a-Si27.7Sr10.3O54.6N7.4 by ML-r2SCAN meta-GGA (remark: a learned potential made the glass) => formation energy per atom -2.78 eV per atom